# A fitted model's guesses for materials that may not exist (not simulated directly)

Calculations on the junction between AlSb and InSb0.4375P0.5625, strained to GaSb (001) with ML-HSE06+SOC (remark: this method failed a lab check) yield an electron barrier from the first layer into the second of -0.93 eV.
Calculations on the junction between Ge0.28125Si0.71875 and ZnSe, strained to Si0.25Ge0.75 (001) with ML-HSE06+SOC (remark: this method failed a lab check) yield an electron barrier from the first layer into the second of 0.40 eV.